{"compound": "In0.6875Al0.3125P/In0.4375Al0.1875Ga0.375As on InP(001)", "method": "ML-HSE06+SOC", "remark": "this method failed a lab check", "hole barrier from the first layer into the second [eV]": -0.41}
{"compound": "In0.1875Ga0.8125As0.3125Sb0.6875/InP interface on a (001) InP substrate", "method": "ML-HSE06+SOC", "remark": "this method failed a lab check", "hole barrier from the first layer into the second [eV]": 1.09}
{"compound": "AlAs0.5P0.375Sb0.125/In0.6875Ga0.3125As interface on a (001) InP substrate", "method": "ML-HSE06+SOC", "remark": "this method failed a lab check", "hole barrier from the first layer into the second [eV]": -0.32}
{"compound": "AlAs0.75P0.25/In0.5Ga0.5As0.3125P0.6875 interface on a (001) GaAs substrate", "method": "ML-HSE06+SOC", "remark": "this method failed a lab check", "hole barrier from the first layer into the second [eV]": -0.41}